All results below come from a machine-learned surrogate that estimates what the named method would give; none is a calculation or measurement. Some random noise has been added.

What does ML-r2SCAN meta-GGA give for the bulk-to-interface transfer energy (dopant energy at the best interface site minus that in the semiconductor) of the carbon-on-Ge substitution at the interface that Ge (111) forms with Al (fcc) (remark: an idealized interface)? -1.9 eV.
This section concerns the ScNiSi/Si (001) interface with interstitial sulfur (remark: an idealized interface), whose dopant segregation energy (best interface site relative to the semiconductor interior, negative if the interface is preferred) in ML-r2SCAN meta-GGA is -3.5 eV.
For aluminum at an interstitial site at an interface site in the Li/Ge (111) stack (remark: an idealized interface), we find the ML-r2SCAN meta-GGA segregation energy (negative when the best interface site is more stable than a site inside the semiconductor) to be -2.19 eV.
If you need the interface segregation energy (referenced to the dopant inside the semiconductor, negative if the best interface site attracts it) for an interface between Rh (fcc) and Si (001) containing substitutional phosphorus (remark: an idealized interface), ML-r2SCAN meta-GGA gives about -1.0 eV.
Density functional theory with ML-r2SCAN meta-GGA puts the energy of segregation (dopant at the optimal interface site minus dopant in the semiconductor) for the Zr_i defect at the interface between ZrPt₃ and SiGe (110) (remark: an idealized interface) at -1.9 eV.
With ML-r2SCAN meta-GGA, the bulk-to-interface transfer energy (dopant energy at the best interface site minus that in the semiconductor) for the zinc interstitial at the boundary between Ge (001) and a film of Ag (remark: an idealized interface) is -1.81 eV.
The ML-r2SCAN meta-GGA value of the bulk-to-interface segregation energy for carbon at an interstitial site placed at the ScPd₂Ga-on-Si (001) interface (remark: an idealized interface) is about -2.3 eV.
The ML-r2SCAN meta-GGA number for the interfacial segregation energy (energy at the preferred interface site, taking the semiconductor interior as zero) of ruthenium at an interstitial site at the interface that Si (110) forms with CaSi (remark: an idealized interface) is about -1.63 eV.
Note on a single copper interstitial at the interface of Ge (001) with an overlayer of ZrN (remark: an idealized interface): segregation energy (final minus initial energy as the dopant leaves the semiconductor interior for the best interface site) with ML-r2SCAN meta-GGA is about -1.9 eV.
We report the ML-r2SCAN meta-GGA interfacial segregation energy (energy at the preferred interface site, taking the semiconductor interior as zero) for gallium substituting for Ge in the interfacial region of Y₃Si₅ (AlB2 type with ordered vacancies)/Ge (111) (remark: an idealized interface) as -0.1 eV.
We report the ML-r2SCAN meta-GGA segregation energy for the vanadium interstitial at the Si (001) face beneath a layer of Ti₂Ga₃ (relaxed from COD 1522704) (remark: an idealized interface) as -2.17 eV.
For a system consisting of the Se_Ge substitutional defect at the junction of NiGe and Ge (001) (remark: an idealized interface), the ML-r2SCAN meta-GGA segregation energy (negative when the best interface site is more stable than a site inside the semiconductor) is -2.1 eV.
